# Estimates from a network trained on simulations for real and hypothetical materials (not first-principles results)

According to ML-DFT-r2SCAN, Y2MgO4 [I4/mmm] has a mean phonon frequency of 330 cm-1.

According to ML-DFT-r2SCAN, RbZnRhF6 [P-31c] has a mean phonon frequency of 259 cm-1.

According to ML-DFT-r2SCAN, ScLu3(BO3)4 [Pca21] has a mean phonon frequency of 524 cm-1.

At the ML-r²SCAN+U level, Lu₃Tl₃FeCo₄F₂₂ [No. 5] shows a mean phonon frequency of 225 cm-1.

According to ML-DFT-r2SCAN, Ag₃SeF [No. 146] has a mean phonon frequency of 112 cm-1.

At the ML-r²SCAN+rVV10 level, Ba2YScS5 [Cmc21] shows a mean phonon frequency of 182 cm-1.

At the ML-DFT-r2SCAN level, Ta6Si2B [P-62m] shows a mean phonon frequency of 237 cm-1.

According to ML-r²SCAN+rVV10, ZnIn₄P₄S [No. 160] has a mean phonon frequency of 201 cm-1.